Surrogate-model predictions for materials that may not exist (not calculations):

crystal, symmetry, case, functional, lattice thermal conductivity (c) [W/(m K)]
Lu(SeO3)Br, Pnma, at 300 K, ML-DFT-r2SCAN, 1.78
Mo₃NaSe₈, P6̄m2, T = 300 K, ML-r²SCAN+rVV10, 0.55